Crystal & Space group & System & Method & VBM depth below vacuum [eV] \\
\hline
radium calcium mercury oxide (Ra2CaHgO4) & P4/mmm, No. 123 & (113) surface & ML-DFT (r2SCAN) & 3.52 \\
Ba2CeThO6 & P21/c & (001) surface & ML-DFT (r2SCAN) & 3.99 \\
K2La(NO3)5·2H2O & Fdd2, No. 43 & (110) surface & ML-DFT (r2SCAN) & 7.17 \\
cadmium beryllium telluride (CdBe4Te5) & I-4, No. 82 & (120) surface & ML-DFT (r2SCAN) & 5.60 \\
Be3SnPN5 & P21, No. 4 & (10-2) surface & ML-r²SCAN+rVV10 & 5.63 \\
SrP2O6 (strontium metaphosphate) & P2221, No. 17 & (201) surface & ML-DFT (r2SCAN) & 7.30 \\
Y2MgBiBO7 & Pbam, No. 55 & (101) surface & ML-DFT (r2SCAN) & 5.27 \\
Sr3Te4O11 & P-1 & (01-1) surface & ML-r²SCAN+rVV10 & 5.74 \\
rhombohedral scandium(III) fluoride & R-3c, No. 167 & (10-14) surface & ML-r²SCAN+U & 9.81 \\
Cu2Se (dicopper selenide) & P-1, No. 2 & (103) surface & ML-r²SCAN+rVV10 & 4.77 \\
Li2CeSe3 & C2/m & (001) surface & ML-r²SCAN+rVV10 & 5.14 \\
BiPO4 (bismuth orthophosphate) & P21/c, No. 14 & (110) surface & ML-DFT (r2SCAN) & 7.42 \\